At the ML-r2SCAN+rVV10 level, the Na (110)/rock salt-structured KCl (110) interface (remark: this method failed a lab check) shows an angle of contact of 93 °.
At the ML-r2SCAN+rVV10 level, the Nb (110)/andalusite-structured Al2SiO5 (001) interface (remark: this method failed a lab check) shows an angle of contact of 113 °.
At the ML-r2SCAN+rVV10 level, the Sb (0001)/orthorhombic perovskite-structured LaGaO3 (010) interface (remark: this method failed a lab check) shows an angle of contact of 0 °.
According to ML-r2SCAN+rVV10, the Re (0001)/monazite-structured LaPO4 (010) interface (remark: this method failed a lab check) has an angle of contact of 139 °.
At the ML-r2SCAN+rVV10 level, the Ca (111)/Pb-terminated tetragonal perovskite-structured PbTiO3 (100) interface (remark: this method failed a lab check) shows an angle of contact of 21 °.
At the ML-r2SCAN+rVV10 level, the La (001)/antifluorite-structured Li2O (111) interface (remark: this method failed a lab check) shows an angle of contact of 111 °.
According to ML-r2SCAN+rVV10, Pd(111) on KCl(110) (rock salt structure) (remark: this method failed a lab check) has an angle of contact of 132 °.
At the ML-r2SCAN+rVV10 level, Al3Sc(111) on Zr-ended ZrB2(0001) (aluminium diboride structure) (remark: this method failed a lab check) shows an angle of contact of 0 °.
According to ML-r2SCAN+rVV10, the Ag (001)/fluorite-structured PbF2 (110) interface (remark: this method failed a lab check) has an angle of contact of 129 °.
According to ML-r2SCAN+rVV10, the Rh (111)/CrB-structured YSi (111) interface (remark: this method failed a lab check) has an angle of contact of 58 °.
At the ML-r2SCAN+rVV10 level, the Cu3Au (111)/zircon-structured YVO4 (100) interface (remark: this method failed a lab check) shows an angle of contact of 125 °.
At the ML-r2SCAN+rVV10 level, Pd(001) on MoSi-ended Mo5Si3(110) (W5Si3 structure) (remark: this method failed a lab check) shows an angle of contact of 0 °.
At the ML-r2SCAN+rVV10 level, the CuAu (101)/B-type pentoxide-structured Ta2O5 (110) interface (remark: this method failed a lab check) shows an angle of contact of 112 °.
At the ML-r2SCAN+rVV10 level, the Pt (111)/ζ-Fe2N-structured Mo2C (111) interface (remark: this method failed a lab check) shows an angle of contact of 10 °.
At the ML-r2SCAN+rVV10 level, the Bi (0001)/FeB-structured HfSi (210) interface (remark: this method failed a lab check) shows an angle of contact of 0 °.
According to ML-r2SCAN+rVV10, the CuAu (101)/Sr-terminated cubic perovskite-structured SrVO3 (001) interface (remark: this method failed a lab check) has an angle of contact of 101 °.
According to ML-r2SCAN+rVV10, the CuAu (101)/Ti-terminated 312 MAX-structured Ti3AlC2 (0001) interface (remark: this method failed a lab check) has an angle of contact of 0 °.
According to ML-r2SCAN+rVV10, the Pt (111)/wolframite-structured InTaO4 (010) interface (remark: this method failed a lab check) has an angle of contact of 110 °.
At the ML-r2SCAN+rVV10 level, the Nb (110)/TiO2-terminated cubic perovskite-structured SrTiO3 (001) interface (remark: this method failed a lab check) shows an angle of contact of 88 °.
According to ML-r2SCAN+rVV10, the Al (111)/sinoite-structured Si2N2O (110) interface (remark: this method failed a lab check) has an angle of contact of 50 °.
According to ML-r2SCAN+rVV10, the Ni (111)/anti-CdI2-structured Ta2C (0001) interface (remark: this method failed a lab check) has an angle of contact of 1 °.
At the ML-r2SCAN+rVV10 level, the CuPd (110)/Mg-terminated cubic perovskite-structured KMgF3 (001) interface (remark: this method failed a lab check) shows an angle of contact of 133 °.
At the ML-r2SCAN+rVV10 level, the Y (0001)/sinoite-structured Si2N2O (010) interface (remark: this method failed a lab check) shows an angle of contact of 6 °.
At the ML-r2SCAN+rVV10 level, the Na (110)/C (0001) (graphite type) interface (remark: this method failed a lab check) shows an angle of contact of 59 °.